ML-DFT (r2SCAN) gives Hf2MoSi2 (P4/mbm) a largest principal plasma frequency of 2.55 eV.